These calculated values have been blurred a little, so none is exact

{"compound": "ZnTe", "space_group": "F-43m", "system": "Cl migration by the vacancy mechanism, zinc-blende, on Te's site, paired with a vacancy of Te, charge +3", "method": "approximate HSE06", "remark": "The guest and the vacancy have formal charges of one sign, so they may repel, and be kept together only by the definition; The lowest form's or the saddle's largest moves, in the smaller cell and then in HSE06, add up to over 0.8 Å, so HSE06's value is less sure", "3D migration barrier [eV]": 1.43}
{"compound": "bixbyite In2O3", "system": "Be_i migration, q=+2", "method": "approximate r2SCAN", "3D migration barrier [eV]": 1.21}
{"compound": "LaAlO3", "space_group": "R-3c", "system": "In migration by the interstitial mechanism, rhombohedral, charge +3", "method": "approximate r2SCAN", "remark": "The lowest form distorts the whole of the smaller supercell, so paths through it had only the larger one's lighter search", "3D migration barrier [eV]": 0.82}
{"compound": "garnet Y3Al5O12", "system": "Sb_i migration, q=-1", "method": "approximate r2SCAN", "remark": "In r2SCAN a form with the displaced host atom further from the guest, or the host further rearranged, lies up to 0.4 eV below the lowest compact form; The lowest form's or the saddle's largest moves, in the smaller cell and then in HSE06, add up to over 0.8 Å, so HSE06's value is less sure", "3D migration barrier [eV]": 0.41}
{"compound": "C", "space_group": "Fd-3m", "system": "Ca migration by the interstitial mechanism, diamond-cubic, charge +2, unpaired electrons: 2", "method": "approximate r2SCAN", "remark": "In r2SCAN a form with the displaced host atom further from the guest, or the host further rearranged, lies up to 0.6 eV below the lowest compact form; If the spin changes on the way, to 0 unpaired electrons, the barrier in r2SCAN could be as low as 2.29 eV, or lower if opposite spins part; If the spin changes on the way, to 0 unpaired electrons, the barrier in HSE06 could be as low as 2.50 eV, or lower if opposite spins part", "3D migration barrier [eV]": 2.43}
{"compound": "ZrSiO4", "space_group": "I41/amd", "system": "Li migration by the interstitial mechanism, zircon-type, charge +1", "method": "approximate r2SCAN", "barrier to migration in the [0 0 1] direction [eV]": 0.27}
{"compound": "rutile GeO2", "system": "Ta_i migration, q=+5", "method": "approximate HSE06", "remark": "r2SCAN's barrier changed by -0.85 eV from the smaller supercell to the larger, so it may not be converged in the cell's size; In r2SCAN a form with the displaced host atom further from the guest, or the host further rearranged, lies up to 0.8 eV below the lowest compact form", "3D migration barrier [eV]": 2.44}
{"compound": "zinc-blende CdTe", "system": "Mn_i migration, q=+2, unpaired electrons: 5", "method": "approximate r2SCAN", "remark": "The lowest form's or the saddle's largest moves, in the smaller cell and then in HSE06, add up to over 0.8 Å, so HSE06's value is less sure", "3D migration barrier [eV]": 0.52}
{"compound": "wurtzite AlN", "system": "Ge_i migration, q=0", "method": "approximate r2SCAN", "migration barrier within the (0 0 1) plane [eV]": 1.39}
{"compound": "MgO", "space_group": "Fm-3m", "system": "F migration by the vacancy mechanism, rock-salt, on O's site, paired with a vacancy of O, charge +1", "method": "approximate HSE06", "remark": "At the highest saddle the closed shell isn't the lowest electronic state", "3D migration barrier [eV]": 4.33}
{"compound": "SrTiO3", "space_group": "I4/mcm", "system": "S migration by the vacancy mechanism, tetragonal, on O's site, paired with a vacancy of O, charge +2", "method": "approximate r2SCAN", "3D migration barrier [eV]": 1.07}
{"compound": "wurtzite ZnO", "system": "Ga–vacancy pair moving on the Zn sublattice, q=-1", "method": "approximate r2SCAN", "migration barrier within the (0 0 1) plane [eV]": 1.78}